Estimates, from a fitted model

For each compound: ML-estimated low-frequency dielectric constant; ML-estimated highest zone-centre phonon frequency [cm⁻¹]; ML-estimated volume per atom V₀ [Å³]; ML-estimated Young's modulus [gigapascals]
Cl7Sr3S15 is 8.9, 489, 25.6, 23.9
Sr4SmB3O10 is 10.9, 1313, 13.83, 98
NdCs2CRhO6 is 10.1, 1318, 17.01, 68
NiH6CN2S3 is 5.1, 3348, 12.55, 24.2
Pb3SiO5 is 24.0, 961, 16.50, 62
BiTiTaO6 is 106, 916, 12.86, 170
Be0.08Mg0.92O is 10.2, 599, 9.19, 297
As0.75V0.25O1.01 is 11.3, 773, 15.41, 56